Estimates for ideal, clean interfaces

Crystal & Theory & Remark & Work of separation [J m-2] \\
\hline
cubic Pd(100)/cubic Pt(111) interface & ML-r2SCAN+rVV10 & - & 3.7 \\
cubic TiRu(110)/cubic TmAu(100) interface & ML-r2SCAN+rVV10 & - & 3.4 \\
hexagonal Zr₅Si₃(0001)/cubic Rh(111) interface & ML-r2SCAN+rVV10 & - & 4.8 \\
Fm-3m LiBr(110) on Immm Sr2PdO3(001) & ML-r2SCAN+rVV10 & - & 0.6 \\
hexagonal LaZn₅(101̄0)/orthorhombic Fe₃Al₂Si₄(001) interface & ML-r2SCAN+rVV10 & - & 2.9 \\
cubic BaF₂(111)/cubic RbCaF₃(100) interface & ML-r2SCAN+rVV10 & - & 0.5 \\
P4/mbm Ta3B2(110) on P63/mmc Ti2AlN(0001) & ML-r2SCAN+rVV10 & - & 5.3 \\
rhombohedral B₆P(0001)/orthorhombic Ag₂SeO₄(001) interface & ML-r2SCAN+rVV10 & - & 4.1 \\
Pm-3m NbRh3(110) on R-3m PdCoO2(01-12) & ML-r2SCAN+rVV10 & - & 3 \\
cubic YbIn(111)/tetragonal Li₂CN₂(101) interface & ML-r2SCAN+rVV10 & this method failed a lab check: work of separation & 0.7 \\
cubic Cu₃Au(100)/cubic LaPb₃(100) interface & ML-r2SCAN+rVV10 & - & 2.1 \\
hexagonal YCo₅(0001)/hexagonal Os(101̄0) interface & ML-r2SCAN+rVV10 & - & 5 \\
cubic Ac(111)/orthorhombic LaRh(001) interface & ML-r2SCAN+rVV10 & - & 2 \\
cubic Fe(110)/orthorhombic Zr₃AlN(001) interface & ML-r2SCAN+rVV10 & - & 3.8 \\
cubic ThO₂(111)/monoclinic BaO₂H₂(001) interface & ML-r2SCAN+rVV10 & - & 1 \\
cubic Nb(100)/hexagonal C(0001) interface & ML-r2SCAN+rVV10 & - & 1.4 \\